At the ML-r²SCAN+rVV10 with HSE06 band edges level, Sb(0001) bonded to ZrO2-terminated BaZrO₃(001) shows an electron barrier of 2.67 eV.
According to ML-r2SCAN, MgAu2SnS4 in P2 has a bulk modulus of 29.9 GPa.
According to ML-r²SCAN+rVV10, P₁₅Ga₁₁.₉In₇.₁O₆₆ glass (remark: a learned potential made the glass) has a density of 4.06 g/cm³.
At the ML-r²SCAN+U+rVV10 level, LaCr2PdF12 in P3 shows a mean electron effective mass of 22.2 m_e.
At the ML-r2SCAN level, Zr₅Sc₃In₂C₃N₄ in Cmcm, No. 63 shows a bulk modulus of 164 GPa.
At the ML-r²SCAN with hybrid band edges level, amorphous Si₀.₆Al₀.₄O₀.₇₂N₀.₇₂ on an InGaAs₂ substrate (remark: a learned potential made the glass; this method failed a lab check) shows an electron barrier of 3.36 eV.
According to ML-r²SCAN+U, VZn2Co2P3O14 in Cmc21 (at 300 K) has an isotopically pure lattice thermal conductivity of 2.69 W/(m K).
At the ML-r2SCAN level, ZnWMo2 in P4/mmm shows a bulk modulus of 231 GPa.
At the ML-r2SCAN level, Sr₂PdI₆ in I4̄c2, No. 120 shows a static dielectric constant of 11.4.
According to ML-r2SCAN, Zn in dilute solid solution in Mn in P4₁32, No. 213 has a heat of solution from its element of -0.16 eV.
According to ML-r2SCAN, Ba₂MgBi₂ in Cmc2₁, No. 36 (remark: without LO-TO splitting) has a highest zone-center phonon frequency of 212 cm-1.
At the ML-r²SCAN+rVV10 level, Si₂₄.₁Hf₆.₄B₃.₄O₆₆.₁ glass (remark: a learned potential made the glass) shows a formation energy of -3.04 eV/atom.
According to ML-r²SCAN+U, Ca₆YFe(BO₃)₆ in R3̄, No. 148 has a bulk modulus of 101 GPa.
At the ML-r²SCAN with HSE06 band edges level, F_O in C₁₄H₁₅N₃O₃ in P1̄, No. 2 (remark: further charges may be stable) shows a transition level above valence band (+1/0) of 1.30 eV.
According to ML-r2SCAN, KSr3SbO6 in C2/c has a mean electron effective mass of 0.43 m_e.
According to ML-r2SCAN, Hf₃NiRhPdGa₃ in P6̄, No. 174 has a bulk modulus of 164 GPa.
At the ML-r²SCAN+rVV10 with HSE06 band edges level, ScAlN₂(010) [wurtzite (10-10)] covered by Pd₂Si(101̄0) (remark: this method failed a lab check) shows an electron barrier of 2.18 eV.
According to ML-DD-r²SCANH with spin-orbit coupling, AlNO₃ in R3̄, No. 148 has an estimated band gap of 7.31 eV.
At the ML model of the study of adsorption in HSE06 (starting from r²SCAN's structures) level, the (110) face of Hf₂Cu₃Ag in P4mm, No. 99 shows an adsorption energy of H by HSE06 of -0.84 eV.
According to ML-r²SCAN+rVV10 with HSE06 band edges, Im-3m Na(100) on C2/m Zn2V2O7(110) (remark: this method failed a lab check) has an electron barrier of 0.25 eV.
At the ML-r2SCAN level, Si₂₉.₉Al₄.₉O₆₁.₃N₃.₉ glass (remark: a learned potential made the glass) shows a static dielectric constant of 4.35.
According to ML-r²SCAN+U, Mn(TaF₆)₂ in I4cm, No. 108 has a mean electron effective mass of 14.3 m_e.
At the ML-r2SCAN level, amorphous SiO₂/HfO₂ with a mixed-oxide dipole layer (75% In, 25% Cs) (remark: a learned potential made the glass; this method failed a lab check; the HfO2 is largely crystalline) shows a threshold shift of -0.736 V.
At the ML-r2SCAN level, ZnScGaO₄ in Cmcm, No. 63 (at a temperature of 300 K) shows an isotopically pure lattice thermal conductivity of 16.9 W/(m K).
According to ML-r2SCAN, Ag3Bi3ZrSe8 in R-3m has a hole mass of 0.251 m_e.
At the ML-r2SCAN level, neutral v_S in HfN₅S₆ in C2/m, No. 12 (S-rich) shows a formation energy of -0.18 eV.
At the ML-r²SCAN+rVV10 with HSE06 band edges level, the MgTe₂(110)/hexagonal MoTe₂(0001) interface, fit 2 shows a valence offset (film less substrate) of -0.12 eV.
At the ML-HSE06 level, Ti2BiSbC2O10 in P-1 shows an estimated band gap of 3.34 eV.
According to ML-r²SCAN+rVV10 with HSE06 band edges, Pt(001) on GeO2(101) (rutile structure) has an electron barrier of 1.10 eV.
According to ML-r²SCAN and r²SCAN+rVV10, Si₂₀S₃₉ in P1, No. 1 has an electronic permittivity of 4.65.
According to ML-r²SCAN+rVV10 with HSE06 band edges, Sb(0001) bonded to anatase-type TiO₂(001) has an electron barrier of 0.25 eV.
At the ML-r²SCAN+rVV10 level, Ba(110) bonded to BaF₂(111) (remark: this method failed a lab check) shows a work of separation of 0.43 J/m².